Machine-learning estimates for known or invented materials (not simulated directly):

We ran ML-r2SCAN+rVV10 shifted to the HSE06 gap on tetragonal K$_{2}$MgBr$_{4}$ (potassium magnesium bromide) (I4/mmm, no. 139) and found that its direct absorption onset at α = 10 μm⁻¹ is 6.1 eV.
When orthorhombic lanthanum niobate (Cmc2$_{1}$, no. 36) is calculated with ML-r2SCAN meta-GGA, the vibrational frequency with the highest IR intensity is 198 cm⁻¹.
We ran ML-r2SCAN meta-GGA on rhombohedral Bi$_{2}$CCaHf$_{2}$Y (R3m, no. 160) and found that its maximum plasma frequency is 3.2 eV.
When Ir3Ge2As2 (P21/c) is calculated with ML-r2SCAN meta-GGA, the fraction of incident sunlight absorbed by an opaque specimen is 51 %.
When Ba3Ti6V6Bi7P (R-3m) is calculated with ML-r2SCAN+rVV10, the VLT (10 nm film) is 24 %.
When SrCeSi2O7 (P21/c) is calculated with ML-r2SCAN meta-GGA, the estimated band gap volume deformation potential is -2.6 eV.
When monoclinic K$_{2}$InReO$_{6}$ (potassium indium rhenium oxide) (P2$_{1}$/c, no. 14) is calculated with ML-r2SCAN+U, the E(lowest non-FM order) − E(FM) is -5 meV per magnetic atom.
When the InGaAs (In content 37.5%)/MgSeTe (Te content 37.5%) heterojunction on GaSb(001) is calculated with ML-HSE06 + spin-orbit coupling, the estimated E$_{g}$(In$_{0.375}$Ga$_{0.625}$As) is 0.27 eV.
We ran ML-HSE06 hybrid DFT on a $\mathrm{Mg_{Na}}$ center in tetragonal NaMg$_{2}$InSe$_{4}$ (sodium magnesium indium selenide) (I-42m, no. 121) (remark: further charges may be stable) and found that its trap depth E$_{c}$ − E$_{t}$ (1+/0) is 0.1 eV.
We ran ML-r2SCAN meta-GGA on tetragonal Au$_{4}$Hf$_{3}$InZn$_{5}$Zr$_{18}$ (P4/mmm, no. 123) and found that its Fermi-level DOS including spin-orbit effects is 0.7 per eV per atom.
We ran ML-r2SCAN meta-GGA on monoclinic AuBi$_{3}$Fe$_{3}$La$_{8}$Zn (C2, no. 5) and found that its total density of states (TDOS) at E$_{F}$ is 0.58 per eV per atom.
We ran ML-r2SCAN meta-GGA on hexagonal YAgSi (yttrium silver silicide) (P-62m, no. 189) and found that its imaginary part of the interband dielectric function at 5 eV is 7.7.
When monoclinic Ga$_{2}$RuNb$_{3}$O$_{12}$ (gallium ruthenium niobium oxide) (C2/m, no. 12) is calculated with ML-r2SCAN, of the electrons alone, at long wavelengths, the birefringence is 0.28.
We ran ML-r2SCAN meta-GGA on tetragonal Ni$_{18}$Rh$_{4}$Si$_{2}$Zn$_{3}$ (P4/mmm, no. 123) and found that its ω$_{p}$,min is 3.1 eV.
We ran ML-r2SCAN+rVV10 shifted to the HSE06 gap on orthorhombic F$_{6}$IrNO$_{2}$ (Cmcm, no. 63) and found that its estimated absorption threshold measured from the band-gap energy is 0.03 eV.
We ran ML-r2SCAN+rVV10 shifted to the HSE06 gap on NaCa2SbI8 (P2/m) and found that its direct absorption onset at α = 10 μm⁻¹ is 3.2 eV.